These calculated values have been blurred a little, so none is exact

compound	symmetry	system	theory	remark	trap level Et − Ev (+2/-2) [eV]
monoclinic HfO2	P21/c	Ba on Hf's site next to C on O's site	approximate DFT-HSE06	Ba_Hf–C_O(-2) has rearranged away from the named sites; the host may rearrange around Ba_Hf–C_O(-2)	2.79